Surrogate-model predictions

Mo3Si (100) [Pm-3n]/Cr (111) [Im-3m] by ML-estimated r2SCAN+rVV10 → separation work 4.4 J m⁻²
Hf2Te (001) [C2/m]/SrNb6O16 (010) [Amm2] by ML-estimated r2SCAN+rVV10 (remark: this method failed a lab check: work of separation) → separation work 1.9 J m⁻²
PbS (110) [Fm-3m]/PbSe (110) [Fm-3m] by ML-estimated r2SCAN+rVV10 → separation work 1 J m⁻²
Lu (10-11) [P63/mmc]/YVO4 (100) [I41/amd] by ML-estimated r2SCAN+rVV10 (remark: this method failed a lab check: work of separation) → separation work 2.6 J m⁻²